Estimates from a network trained on simulations for known or invented materials:

Q: What does ML-r2SCAN give for KRbNaVO4 (Pnma)?
A: The mh is 7.7 mₑ.

Q: What does an ML model of the study of a defect (r²SCAN, against HSE06's band edges) give for C in an interstitial position (C_i) in Ca2Si2SnGe6 (P21) (remark: further charges may be stable)?
A: The E_f(defect) at EF = (EV + EC)/2 for the most favorable chemical potentials is 3.27 eV.

Q: What does ML-r²SCAN+rVV10 give for cubic MgAg(111)/hexagonal WS2(0001) (remark: this method failed a lab check)?
A: The work per unit area to separate the interface into two free surfaces is 0.61 J m-2.

Q: What does ML-HSE06 give for PbBiAuS3 (R3m)?
A: The estimated bandgap energy is 1.42 eV.

Q: What does an ML model of a dielectric-dependent hybrid + spin-orbit coupling give for KTa0.75Nb0.25O3/Sr0.5Pb0.5TiO3 on Sr0.5Pb0.5TiO3(001) (remark: this method failed a lab check)?
A: The valence band discontinuity ΔEv (positive if higher in the first layer) is -1.20 eV.

Q: What does ML-HSE06 give for Hf3GeO2(AsO4)4 (Cm)?
A: The estimated bandgap energy is 5.80 eV.

Q: What does ML-r2SCAN give for Y4N2Te3 (Pnna)?
A: The mean κ_lat at 300 K with no phonon–isotope scattering (r2SCAN phonon BTE) is 1.97 W/mK.

Task: estimate the ML-r2SCAN result for amorphous Sr-Zr-B-O (cation ratio Sr:Zr:B = 63:27:10) (remark: a learned potential made the glass).
Answer: static dielectric constant ε0 14.4

Q: What does ML-r²SCAN with HSE06 band edges give for a vacancy on the Se sublattice (V_Se) in SeO2 (I4/m) (in the growth environment that most promotes this defect) (remark: further charges may be stable)?
A: The defect formation energy at mid-gap is 2.98 eV.

Q: What does ML-r²SCAN+rVV10 with HSE06 band edges give for cubic NaCl(110) with a hexagonal CuScO2(10-10) overlayer?
A: The valence band discontinuity ΔEv (positive if higher in the film) is 2.54 eV.

Q: What does ML-r²SCAN with HSE06 band edges give for interstitial O in C10H14N4O2 (Cc) (remark: further charges may be stable)?
A: The donor level (+1/0) above Ev is 0.57 eV.

Task: estimate the ML-HSE06 result for a (0 1 0) slab of SrSb2F10 (Cc) (from the bulk band edges).
Answer: E_vac − E_VBM 9.15 eV